Machine-learned estimates follow: all values approximate what the named method would give, and none is a calculation or measurement. Some random noise has been added.

The surrogate r2SCAN number for the relaxed separation work of Cu(111) bonded to WO3(010) (monoclinic tungsten trioxide structure) with B at 0.15 monolayer coverage in between (remark: not checked against measurements) is 0.41 J/m².
Checked the surrogate r2SCAN work of separation (relaxed separated slabs minus the joined interface, per unit area, with the impurity on its preferred side) for Mo(110) on Hf-ended SrHfO3(101) (orthorhombic perovskite structure) with 1.2e15 atoms/cm² of S where the two meet (remark: not checked against measurements) and got about 0.6 J/m².
Property: relaxed interfacial work of separation; system: Ag(111) in contact with Co2Si-type Ni2Si(210) across an interface containing O at an areal density of 9.7 nm^-2 (remark: not checked against measurements); surrogate r2SCAN value: 0.76 J/m2.
For the impurity-modified work of separation for the Pt(001)/Fe2P-type Pd2Si(11-21) junction incorporating an amount of Mn equivalent to 0.50 ML (remark: not checked against measurements), the surrogate r2SCAN value is about 2.6 J/m2.
Applied to Ag(111) in contact with β-YF3-type YF3(111) across an interface containing Mg impurities at 3.4e14 cm⁻² (remark: not checked against measurements), surrogate r2SCAN gives the relaxed work of separation as 1.1 J/m².
The short answer is that the surrogate r2SCAN+rVV10 work of separation after relaxation for RuAl(110) on VC(110) (rock salt structure) with B at a dose of 8.3e14 cm^-2 where the two meet (remark: this method has passed no lab check, and failed one on pairs that react) is 3.89 J/m2.
[surrogate r2SCAN+rVV10] The relaxed work of separation for the Pb(111)-on-Si-ended RuSi(111) (caesium chloride structure) interface carrying C at 0.89 monolayer coverage (remark: this method has passed no lab check, and failed one on pairs that react) is 0.97 J/m².
[surrogate r2SCAN] The relaxed work of adhesion for Bi(0001) deposited over an amount of N equivalent to 1.71 ML on MoN-ended δ-MoN-type MoN(11-20) (remark: not checked against measurements) is 0.15 J/m2.
